crystal; theory; remark; conduction band offset (In0.125Al0.125Ga0.75N relative to Al0.1875Ga0.8125N) [eV]
Al0.1875Ga0.8125N/In0.125Al0.125Ga0.75N heterojunction on Al0.75Ga0.25N(0001); ML-HSE06+SOC; this method failed a lab check; -0.48